{"compound": "Tb2AgTe6AsSe3", "space_group": "C2/c", "system": "at 300 K", "method": "ML-r2SCAN", "phonon thermal conductivity (κph) [W m⁻¹ K⁻¹]": 0.61}